Within ML-r2SCAN+rVV10 with HSE06 band edges, 1L-α-In2Se3 (tetrahedral In down) supported on Os(0001) (remark: this method failed a lab check) is found to have a Schottky barrier height for electrons of 0.13 eV.

Within ML-r2SCAN+rVV10 with HSE06 band edges, 1L-BiOBr supported on PtTe (remark: this method failed a lab check) is found to have a Schottky barrier height for electrons of -0.04 eV.